Learned estimates of DFT results for possibly hypothetical materials (not first-principles results).

We ran ML-r²SCAN+rVV10 on the PaO₂I (010) surface in Cmcm, No. 63 (from the bulk band edges) and found that its ionization energy is 6.55 eV.
We ran ML-DFT-r2SCAN on the ScAlO₃ (100) surface in Pnma, No. 62 (from the bulk band edges) and found that its ionization energy is 7.17 eV.
When the Na₃Cr₃TiS₈ (01-15) surface in R-3m, No. 166 (from the bulk band edges) is calculated with ML-r²SCAN+rVV10, the ionization energy is 5.36 eV.
When the (115) surface of In4B6Se9S5 in Amm2 (from the bulk band edges) is calculated with ML-r²SCAN+rVV10, the ionization energy is 5.96 eV.
When the KScW₂O₈ (10-11) surface in P-3m1, No. 164 (from the bulk band edges) is calculated with ML-DFT-r2SCAN, the ionization energy is 7.81 eV.
We ran ML-r²SCAN+U on the (101) surface of Ca2Y3Ni2WO11 in Imm2 (from the bulk band edges) and found that its ionization energy is 3.43 eV.
We ran ML-DFT-HSE06 on the (100) surface of CsF in F-43m (from the bulk band edges) and found that its ionization energy is 6.75 eV.
We ran ML-DFT-HSE06 on the La₂Pd₆S₁₁ (20-21) surface in P-6m2, No. 187 (from the bulk band edges) and found that its ionization energy is 5.80 eV.